Estimates from a network trained on simulations for materials that may not exist (not first-principles results)

In1 La1 Ni2 (Pmma), (111) face; ML-DFT (r2SCAN); specific surface energy: 1.10 J/m2
Al1 As24 B1 Ca15 P8 Si15 (P1), (001) face; ML-DFT (r2SCAN); specific surface energy: 0.68 J/m2
O6 S2 Te1 (Pa3̄), (111) face; ML-r2SCAN+rVV10; specific surface energy: 0.21 J/m2
As1 C3 Sb5 (Cmm2), (110) face; ML-DFT (r2SCAN); specific surface energy: 0.35 J/m2